Rb₂Mg₃O₄ (space group C2/c, No. 15) / ML-r2SCAN / electron effective mass 0.39 electron masses
Li₃AgBr₄ (space group C2/m, No. 12) / ML-r²SCAN+rVV10 / electron effective mass 0.39 electron masses
Rb₃NaZn₂F₈ (space group P-3m1, No. 164) / ML-r2SCAN / electron effective mass 0.56 electron masses
CsAu₂SiS₄ (space group I222, No. 23) / ML-r²SCAN+rVV10 / electron effective mass 1.11 electron masses